Surrogate-model predictions for possibly hypothetical materials

ML-r²SCAN predicts that neutral $\mathrm{V_{N}}$ in C$_3$H$_5$N$_5$O$_6$ (P$\bar{1}$, triclinic) (N-rich growth conditions) has an E$_f$ of 0.60 eV.
an ML model of the study of adsorption in HSE06 (starting from r2SCAN's structures) predicts that the (201) surface of Pt5Al2Sn (Pbam) has a HSE06-calculated oxygen adsorption energy ΔE_O of 0.37 eV.